According to ML-DFT-r2SCAN, GeCr$_2$S$_4$ (No. 227) has a vibrational free energy at 600 K of -111 meV/atom. According to ML-r2SCAN+rVV10, Rb$_2$AgPaS$_4$ (No. 70) has a vibrational free energy at 600 K of -195 meV/atom. At the ML-r2SCAN+rVV10 level, ScBr3 (C2/m) shows a vibrational free energy at 600 K of -201 meV/atom. At the ML-r2SCAN+rVV10 level, Ni$_3$As$_2$Se$_8$ (No. 164) shows a vibrational free energy at 600 K of -172 meV/atom. At the ML-r2SCAN+rVV10 level, NaOH (P4/nmm) shows a vibrational free energy at 600 K of 20 meV/atom. According to ML-DFT-r2SCAN, IrFe6Ga2O8 (Fm-3m) has a vibrational free energy at 600 K of -66 meV/atom. At the ML-DFT-r2SCAN level, BaY$_2$S$_4$ (No. 62) shows a vibrational free energy at 600 K of -145 meV/atom. According to ML-DFT-r2SCAN, Nb$_{10}$S$_6$C (No. 25) has a vibrational free energy at 600 K of -95 meV/atom. At the ML-r2SCAN+rVV10 level, HgMoTeO6 (P21212) shows a vibrational free energy at 600 K of -78 meV/atom. According to ML-DFT-r2SCAN, Ca$_2$Cu$_7$Ga (No. 123) has a vibrational free energy at 600 K of -176 meV/atom. At the ML-r2SCAN+rVV10 level, Ca3La2As4 (Pnnm) shows a vibrational free energy at 600 K of -181 meV/atom. According to ML-DFT-r2SCAN, Cd2ReAg4 (Cmcm) has a vibrational free energy at 600 K of -226 meV/atom. According to ML-DFT-r2SCAN, EuNiAsF (No. 129) has a vibrational free energy at 600 K of -161 meV/atom. According to ML-DFT-r2SCAN, SrZnGe2As2N2 (P-1) has a vibrational free energy at 600 K of -115 meV/atom. At the ML-r2SCAN+rVV10 level, As2Cl5CuS (P21/c) shows a vibrational free energy at 600 K of -176 meV/atom. According to ML-DFT-r2SCAN, Cu$_2$GeSe$_3$ (No. 44) has a vibrational free energy at 600 K of -181 meV/atom.